Estimated by a model fitted to DFT

Q: What does surrogate HSE06 give for Si on O's site next to interstitial K in α-SnO in P4/nmm (remark: shallow levels aren't counted)?
A: The transition level above valence band (+5/+1) is 0.07 eV.

Q: What does ML-HSE06 give for the Sn(Cu)–Si(Cu) center in red copper oxide in Pn3̄m, No. 224?
A: The binding energy (positive if they attract) (between neutral defects) is 0.72 eV.

Q: What does ML-r2SCAN give for diffusion of interstitial Sb in rhombohedral lithium metatantalate (charge state +3)?
A: The migration barrier is 1.96 eV.

Q: What does ML-predicted HSE06 give for the W(Be)–C(Be) center in alpha-beryllium monoxide?
A: The binding energy (positive if they attract) (C_Be(+2) + W_Be(+2) → C_Be–W_Be(+4)) is -1.98 eV.

Q: What does surrogate HSE06 give for the Sb(Al)–Fe(Al) center in sapphire (aluminum(III) oxide) (remark: shallow levels aren't counted)?
A: The transition level below conduction band (+1/-1) is 3.07 eV.

Task: estimate the ML-estimated HSE06 result for Sb migration by the interstitial mechanism in HfSiO4 in I41/amd (zircon-type, charge +1).
Answer: migration barrier 0.73 eV

Task: estimate the estimated HSE06 result for N on O's site next to interstitial Fe in rhombohedral LaAlO3 in R-3c.
Answer: binding energy (positive if they attract) (N_O(+3) + Fe_i(+3) → N_O–Fe_i(+6)) -0.82 eV

Q: What does ML-HSE06 give for diffusion of interstitial H in indium monophosphide (charge state -1)?
A: The migration barrier is 1.12 eV.

Task: estimate the surrogate HSE06 result for a vanadium-for-Si substitution adjacent to a P-for-Si substitution in beta-carborundum.
Answer: binding energy (positive if they attract) (P_Si(+1) + vanadium_Si(+1) → P_Si–vanadium_Si(+2)) -0.46 eV

Q: What does ML-HSE06 give for the V(Ge)–Al(Ge) center in zinc-blende Si₀.₅Ge₀.₅ (ordered alloy) (remark: shallow levels aren't counted)?
A: The transition level above valence band (-2/-3) is 1.08 eV.

Task: estimate the ML-HSE06 result for the W(Ga)–In(Ga) center in gallium mononitride.
Answer: binding energy (positive if they attract) (between neutral defects) 0.05 eV

Q: What does surrogate HSE06 give for the Hᵢ–Clᵢ center in hexagonal lanthanum sesquioxide in P3̄m1, No. 164?
A: The binding energy (positive if they attract) (between neutral defects) is 2.93 eV.

Task: estimate the ML-estimated r2SCAN result for diffusion of interstitial Mo in monoclinic zirconium(IV) oxide (charge state +4).
Answer: migration barrier 2.3 eV

Q: What does estimated HSE06 give for vanadium in an interstitial position adjacent to a vacancy on the S sublattice in molybdenite (moly disulfide) in P6₃/mmc, No. 194?
A: The binding energy (positive if they attract) (Fermi level at the valence band's top) is 1.34 eV.

Task: estimate the ML-estimated HSE06 result for the As(Ca)–As(Ca) center in calcium difluoride in Fm3̄m, No. 225 (remark: shallow levels aren't counted).
Answer: transition level above valence band (0/-2) 5.79 eV

Task: estimate the ML-estimated HSE06 result for Br on O's site next to a vacancy of O in HfO2 in Pca21 (remark: shallow levels aren't counted).
Answer: transition level above valence band (-1/-3) 5.4 eV

Q: What does estimated HSE06 give for vanadium in an interstitial position adjacent to a Ga-for-Si substitution in α-quartz silicon(IV) oxide (remark: shallow levels aren't counted)?
A: The transition level above valence band (0/-1) is 6.58 eV.

Q: What does surrogate r2SCAN give for diffusion of interstitial B in α-quartz germanium(IV) oxide (charge state +1)?
A: The migration barrier is 1.69 eV.

Q: What does ML-HSE06 give for interstitial Be next to interstitial Cu in h-BN in P63/mmc (remark: shallow levels aren't counted)?
A: The transition level above valence band (+1/-1) is 4.76 eV.

Task: estimate the ML-HSE06 result for the Zn(Ga)–W(Ga) center in beta-gallium sesquioxide in C2/m, No. 12 (remark: shallow levels aren't counted).
Answer: transition level above valence band (+2/+1) 2.21 eV

Q: What does ML-estimated r2SCAN give for diffusion of Zn-site C via Zn vacancies in zinc monoxide (charge state 0)?
A: The migration barrier is 2.76 eV.

Q: What does ML-HSE06 give for the W(Ga)–P(As) center in gallium monoarsenide (remark: shallow levels aren't counted)?
A: The transition level below conduction band (+2/+1) is 1.08 eV.

Q: What does ML-HSE06 give for the Zn(Ti)–Hf(Ti) center in anatase titanium(IV) oxide?
A: The binding energy (positive if they attract) (Fermi level at the host's own trapped hole's level) is 0.12 eV.

Q: What does ML-predicted HSE06 give for vanadium in an interstitial position adjacent to Li in an interstitial position in elemental silicon?
A: The binding energy (positive if they attract) (Fermi level at the conduction band's bottom) is 0.65 eV.